In place of calculations or measurements, all entries below give a machine-learned model's estimate of what the named method would yield. Some random noise has been added.

The surrogate DFT-HSE06 data give the binding energy of the complex (neutral defects, energy released on pairing) for Hf on Zn's site next to O on S's site in zinc-blende ZnS (F-43m) as 1.8 eV.
The surrogate DFT-HSE06 functional places the binding energy (positive if they attract) (between neutral defects) for the Br–S complex (Br(Te)–S(Te)) in zincblende CdTe at 0.10 eV.
Property: defect-pair binding energy (all species neutral, positive for attraction); system: the first-neighbour pair formed by an adsorbed scandium atom and an added niobium atom on top of the layer in 1L-MoS2; surrogate DFT-HSE06 value: about 2.9 eV.
With surrogate DFT-HSE06, the binding energy of the complex for neutral defects (isolated defects minus complex) for Nb on In's site next to interstitial Pd in bixbyite In2O3 (Ia-3) is 0.60 eV.
Next is the Co_Mo–Mn_i pair in molybdenite (MoS2) (P6_3/mmc), where surrogate DFT-HSE06 puts the binding energy (positive if they attract) (between neutral defects) at about 2.0 eV.
What does surrogate DFT-HSE06 give for the binding energy (positive if they attract) (between neutral defects) of a Li substitutional on In next to Sc at an interstitial site in CuAu-type In0.5Ga0.5As (ordered mixed crystal)? 2.20 eV.
When a zirconium interstitial paired with arsenic at the gallium position (Zr_i–As_Ga) in zinc blende GaSb (F-43m, no. 216) is treated with surrogate DFT-HSE06, the pair binding energy (positive if bound) for neutral pair from neutral constituents is 1.3 eV.
Based on surrogate DFT-HSE06, the binding energy (energy cost of separating the pair) for neutral pair from neutral constituents for the Li_Ce-Li_i complex in ceria (CeO2) (Fm-3m, #225) is estimated at 4.09 eV.
Checked the surrogate DFT-HSE06 binding energy (positive if they attract) (between neutral defects) for a carbon-for-oxygen substitution neighboring vanadium at an interstitial site in orthorhombic Si2N2O (Cmc2_1, orthorhombic) and got about 5.4 eV.
In surrogate DFT-HSE06, the complex binding energy (neutral pair from neutral constituents, energy cost of separating the pair) associated with the Bi-Nb pair (Bi<sub>Si</sub>–Nb<sub>Si</sub>) in zinc-blende SiC is 0.5 eV.
For a system consisting of the F-Ta pair (F(Se)–Ta(i)) in 2H-WSe2 (#194), the surrogate DFT-HSE06 E_bind for neutral defects (positive if bound) is 2.81 eV.
The surrogate DFT-HSE06 number for the binding energy (positive if they attract) (between neutral defects) of a complex of Cu-site Ag and Cr at an interstitial site (Ag_Cu–Crᵢ) in cubic Cu₂O (No. 224) is about 0.9 eV.
